Estimated by a model fitted to DFT

We ran surrogate HSE06 hybrid DFT on Hf on La's site next to interstitial Cu in rhombohedral LaAlO3 in R-3c and found that its binding energy (positive if they attract) (Hf_La(0) + Cu_i(-1) → Hf_La–Cu_i(-1)) is 0.8 eV.
We ran ML-predicted HSE06 hybrid DFT on the C–Re complex (C_Se–Re_W) in 2H-WSe2 (remark: shallow levels aren't counted) and found that its transition level above valence band (0/-1) is 0.78 eV.